Machine-learning estimates for possibly hypothetical materials.

According to ML-r²SCAN, AlGaN2(10-10) with a Rh2Si overlayer has an interfacial energy of 1.87 J m⁻².